Machine-learning estimates:

Formula & Symmetry & System & Method & Remark & Result \\
\hline
Cs2Rb2MgCdGe2Te8 & P-1 & - & ML-r²SCAN and r²SCAN+rVV10 & - & ε$_∞$ 5.43 \\
cubic Ca$_2$ZrPt$_3$In$_4$ & P$\bar{4}$3m, #215 & - & ML-r²SCAN & - & Drude plasma energy ħΩ_p 3.43 eV \\
tetragonal CaLaBiTe & P4/mmm, #123 & - & ML-r²SCAN+rVV10 & - & compression modulus 47.2 GPa \\
BiV3O9 & C2/c & Cl on O's site, in the growth that favours it most & ML-r²SCAN with HSE06 band edges & further charges may be stable & defect formation energy at mid-gap 0.37 eV \\
rhombohedral CaGa$_2$P$_2$ & R$\bar{3}$m, #166 & neutral V$_{Ca}$, Ca-rich regime & ML-r²SCAN+rVV10 & - & ΔE$_f$ 2.76 eV \\
monoclinic SrCo$_{21}$Si$_{12}$Ni$_3$P$_3$ & P2/c, #13 & - & ML-r²SCAN & - & compression modulus 200 GPa \\
monoclinic Ca(HF)(AsF$_6$)$_2$ & P2$_1$/c, #14 & - & ML-r²SCAN & - & E$_f$ -2.57 eV atom⁻¹ \\
Fr3MoH8 & I-42m & - & ML-r²SCAN & - & hole effective mass m$_h$* 16.2 m_0 \\
In in Ni at 450 K & - & - & ML-r²SCAN & - & segregation free energy at grain boundaries (ΔF$_{seg}$) -0.74 eV \\
amorphous Si94B6 oxynitride with 20% N & - & - & ML-r²SCAN+rVV10 & a learned potential made the glass & formation energy -2.48 eV atom⁻¹ \\
tetragonal CaMo$_2$As$_2$ & P4/nmm, #129 & - & ML-r²SCAN & - & Drude plasma energy ħΩ_p 3.50 eV \\
orthorhombic GdIn$_3$O$_6$ & I2$_1$2$_1$2$_1$, #24 & - & ML-r²SCAN+rVV10 & - & modulus of rigidity 57 GPa \\
rhombohedral YAg$_3$S$_3$ & R$\bar{3}$, #148 & - & ML-r²SCAN & - & static dielectric constant κ 16.9 \\
Ba3Ra4Lu6As2P6 & P1 & - & ML-r²SCAN+rVV10 & - & predicted bandgap 0.00 eV \\
triclinic C$_{17}$H$_{16}$N$_2$O$_4$ & P$\bar{1}$, #2 & - & ML-r²SCAN+rVV10 & - & predicted bandgap 2.39 eV \\
a-SiO$_2$/a-HfO$_2$ interface with La–Ta oxide interlayer (cation ratio 75:25) & - & - & ML-r²SCAN & a learned potential made the glass; this method failed a lab check; the HfO2 is largely crystalline & ΔVt -0.501 V \\
orthorhombic WRuSi$_6$ & Imm2, #44 & - & ML-r²SCAN & - & modulus of rigidity 138 GPa \\
tetragonal YZr$_2$Rh$_3$ & P4/mmm, #123 & - & ML-r²SCAN & - & Drude plasma energy ħΩ_p 4.87 eV \\
trigonal ZnInTe & P3m1, #156 & paired In-on-Te and Te-on-In antisites, charge: 0 & ML-r²SCAN & - & formation energy of a pair of neighbouring anti-site defects 0.72 eV \\
Ni(111) on BaWO4(101) (scheelite structure) & - & - & ML-r²SCAN+rVV10 with HSE06 band edges & - & φ$_{Bn}$ 2.50 eV \\
cubic elemental tin & Fd$\bar{3}$m, #227 & dilute-limit P incorporation & ML-r²SCAN & - & heat of solution with respect to the pure elemental solute 0.60 eV \\
GaSb (110)/Er interface & - & - & ML-r²SCAN & - & specific interfacial energy -2.51 J/m^2 \\
AlGaAs$_2$ (001)/PdSn$_4$ interface & - & - & ML-r²SCAN with HSE06 band edges & this method failed a lab check & φ$_{Bn}$ 0.97 eV \\
Pd (100)–ML SnSe$_2$ interface & - & - & ML-r²SCAN+rVV10 with HSE06 band edges & this method failed a lab check & φ$_{Bn}$ 0.15 eV \\